According to ML-r2SCAN meta-GGA, NaNbO3 (#161) (at a temperature of 300 K) has a lattice thermal conductivity κl in the absence of isotopic disorder of 3.8 W/m-K.
At the ML-r2SCAN meta-GGA level, MoO3 (P6) (temperature: 300) shows an isotopically pure average lattice thermal conductivity at 300 K (r2SCAN, BTE) of 6.2 W/m-K.
At the ML-r2SCAN meta-GGA level, GdDyHfBe2O7 (#113) (at a temperature of 300 K) shows a lattice thermal conductivity κl in the absence of isotopic disorder of 3.4 W/m-K.
At the ML-r2SCAN+rVV10 level, Co2BPSe6 (#146) (temperature: 300) shows an isotopically pure average lattice thermal conductivity at 300 K (r2SCAN, BTE) of 5.9 W/m-K.
At the ML-r2SCAN meta-GGA level, Mg2MnTe3 (#144) (temperature: 300) shows an isotopically pure average lattice thermal conductivity at 300 K (r2SCAN, BTE) of 8.1 W/m-K.
At the ML-r2SCAN meta-GGA level, MgZrIrIn (F-43m) (at 300 K) shows a lattice thermal conductivity κl in the absence of isotopic disorder of 5.7 W/m-K.
According to ML-r2SCAN meta-GGA, MgNbRuAl (F-43m) has an isotopically pure average lattice thermal conductivity at 300 K (r2SCAN, BTE) of 16.0 W/m-K.
At the ML-r2SCAN meta-GGA level, ScGeSbO6 (P42nm) (at 300 K) shows a lattice thermal conductivity κl in the absence of isotopic disorder of 20.7 W/m-K.
According to ML-r2SCAN meta-GGA, LiMgAs (#164) has an isotopically pure average lattice thermal conductivity at 300 K (r2SCAN, BTE) of 5.1 W/m-K.
At the ML-r2SCAN meta-GGA level, BaMg(TeO3)2 (#148) (temperature: 300) shows an isotopically pure average lattice thermal conductivity at 300 K (r2SCAN, BTE) of 1.32 W/m-K.
According to ML-r2SCAN meta-GGA, SrSmCuS3 (#62) (at a temperature of 300 K) has a lattice thermal conductivity κl in the absence of isotopic disorder of 2.10 W/m-K.
At the ML-r2SCAN+U level, CaMn(SO4)2 (C2/m) (at 300 K) shows a lattice thermal conductivity κl in the absence of isotopic disorder of 1.88 W/m-K.
At the ML-r2SCAN+rVV10 level, CdBe2Te3 (P3m1) (temperature: 300) shows an isotopically pure average lattice thermal conductivity at 300 K (r2SCAN, BTE) of 10.1 W/m-K.
At the ML-r2SCAN+U level, Pb4Fe3O8Cl (#127) (at a temperature of 300 K) shows a lattice thermal conductivity κl in the absence of isotopic disorder of 2.15 W/m-K.
According to ML-r2SCAN meta-GGA, Ba3TiNbGe3O13 (#14) has an isotopically pure average lattice thermal conductivity at 300 K (r2SCAN, BTE) of 1.83 W/m-K.
According to ML-r2SCAN+rVV10, ordered CsAs0.25P0.75 (#215) has an isotopically pure average lattice thermal conductivity at 300 K (r2SCAN, BTE) of 0.37 W/m-K.
At the ML-r2SCAN+U level, MnZrO3 (#5) (at a temperature of 300 K) shows a lattice thermal conductivity κl in the absence of isotopic disorder of 5.5 W/m-K.
At the ML-r2SCAN meta-GGA level, Be3Sc2Th3O12 (Ia-3d) (at 300 K) shows a lattice thermal conductivity κl in the absence of isotopic disorder of 6.8 W/m-K.
According to ML-r2SCAN meta-GGA, BeCN2 (P21/c) (temperature: 300) has an isotopically pure average lattice thermal conductivity at 300 K (r2SCAN, BTE) of 42 W/m-K.
At the ML-r2SCAN meta-GGA level, LaOTe (#142) (temperature: 300) shows an isotopically pure average lattice thermal conductivity at 300 K (r2SCAN, BTE) of 2.43 W/m-K.
At the ML-r2SCAN meta-GGA level, ordered ZnSi0.5Ge0.5Ag2Te4 (#2) (at a temperature of 300 K) shows a lattice thermal conductivity κl in the absence of isotopic disorder of 0.67 W/m-K.
According to ML-r2SCAN meta-GGA, Sr11Li7CuB6N16 (#2) (at a temperature of 300 K) has a lattice thermal conductivity κl in the absence of isotopic disorder of 1.64 W/m-K.
According to ML-r2SCAN meta-GGA, Y3Si9B36C (R3m) (at 300 K) has a lattice thermal conductivity κl in the absence of isotopic disorder of 33 W/m-K.
According to ML-r2SCAN meta-GGA, Sb2O3 (#63) (at a temperature of 300 K) has a lattice thermal conductivity κl in the absence of isotopic disorder of 2.85 W/m-K.